A fitted model's guesses for known or invented materials (not simulated directly)

Formula & Symmetry & System & Method & Remark & Result \\
\hline
WSi/a-HfO$_{2}$ stack & - & - & ML-r2SCAN & a learned potential made the glass; this method failed a lab check & effective work function of the metal on the dielectric 4.00 eV \\
orthorhombic Hg$_{2}$Rh$_{4}$Sc$_{3}$H & Fmmm & - & ML-r2SCAN & - & elastic shear modulus 38.0 GPa \\
hexagonal Mg(10$\bar{1}$0)/Y$_{2}$C$_{2}$O$_{7}$(001) [P2$_{1}$/c] interface, fit 3 & - & - & ML-r2SCAN+rVV10 with HSE06 band edges & this method failed a lab check & barrier height Φ$_{Bn}$ 1.56 eV \\
monolayer ZrSe2 on Co(0001) & - & - & ML-r2SCAN+rVV10 & - & energy per unit area to separate the interface into unrelaxed slabs 1.23 J/m2 \\
Rb2TcI2Cl4 & I4/mmm & - & ML-r2SCAN+rVV10 & - & m$_{e}$* 5.0 mₑ \\
YNi4Sn & Cmmm & (130) surface & ML-RPBE & - & E$_{ads}$(H) from RPBE -0.73 eV \\
K2SrTh2Mo6O24 & P-1 & - & ML-r2SCAN & - & m$_{e}$* 13.1 mₑ \\
Ge$_{12}$Sb$_{28}$Se$_{60}$ glass & - & - & ML-r2SCAN & a learned potential made the glass & static dielectric constant 18.8 \\
Bi(0001) on ZnTiO3(0001) (ilmenite structure) & - & - & ML-r2SCAN+rVV10 & this method failed a lab check & interfacial work of separation 0.48 J/m2 \\
orthorhombic Ir$_{2}$ScAgO$_{6}$ & Cmmm & - & ML-r2SCAN & - & elastic shear modulus 67 GPa \\
Si5Zn4Ga & P4/mmm & - & ML-r2SCAN & - & plasma frequency 7.47 eV \\
NbSe$_{2}$–single-layer phosphorene interface & - & - & ML-r2SCAN+rVV10 & - & energy per unit area to separate the interface into unrelaxed slabs 0.31 J/m2 \\
LaSb3O9 & P21/m & La migration by the vacancy mechanism, charge: 3, path: the easiest & ML-r2SCAN on a learned potential's paths & - & migration energy ΔE$_{m}$ 3.47 eV \\
tetragonal Ga$_{10}$PdY$_{2}$ & I4/mmm & - & ML-r2SCAN & - & plasma frequency 3.79 eV \\
orthorhombic Zn$_{3}$Pt$_{3}$Rh$_{2}$ & I2$_{1}$2$_{1}$2$_{1}$ & - & ML-r2SCAN & - & plasma frequency 4.01 eV \\
monoclinic W$_{5}$Nb$_{3}$Mn$_{4}$Ta$_{5}$ & Pc & - & ML-r2SCAN & - & bulk modulus 211 GPa \\
TiZr on amorphous HfO2 & - & - & ML-r2SCAN & a learned potential made the glass & work per unit area to separate the interface without relaxation 4.02 J/m2 \\
hexagonal ScIn$_{2}$AgO$_{5}$ & P$\bar{6}$m2 & - & ML-r2SCAN & - & ε(0) 10.8 \\
LiInBr4 & P21/c & (011) surface & ML-r2SCAN+rVV10 & - & ionization potential (IP) 7.53 eV \\
interface of In$_{0.8125}$Ga$_{0.1875}$As$_{0.6875}$P$_{0.3125}$ with GaAs grown on GaAs(001) & - & - & ML-HSE06 + SOC & this method failed a lab check & valence-band edge of In$_{0.8125}$Ga$_{0.1875}$As$_{0.6875}$P$_{0.3125}$ above that of GaAs 0.13 eV \\
amorphous Si60Sr28Al12 oxide & - & - & ML-r2SCAN & a learned potential made the glass & formation energy -3.09 eV/atom \\
trigonal IrYLaO$_{6}$ & P$\bar{3}$1c & - & ML-r2SCAN and HSE06 & - & optical dielectric constant 5.16 \\
NbHfO3N & Pc & - & ML-r2SCAN+U & - & estimated bandgap 2.73 eV \\
monoclinic Zn$_{3}$As$_{2}$O$_{8}$ & P2$_{1}$/c & Se atom occupying an As lattice site & ML-HSE06 & further charges may be stable & ε(−/0) − E$_{v}$ 3.54 eV \\